Estimates, from a fitted model

ML-estimated Debye characteristic temperature [kelvins]
Pb<sub>0.9978</sub>Ca<sub>0.0022</sub>O: 160
SrRh0.9Gd0.1O2.5: 350
Hg2PdI8: 96
La2SeO6: 370
LaRhAl<sub>4</sub>Si<sub>0.5</sub>B<sub>1.5</sub> [P4/mmm, #123]: 460
Cu<sub>9</sub>F<sub>2</sub>As [P4/mmm, #123]: 280
Ni<sub>6</sub>Cr<sub>6</sub>C [Fd-3m, #227]: 500
TaTi<sub>2</sub>B<sub>2</sub>: 610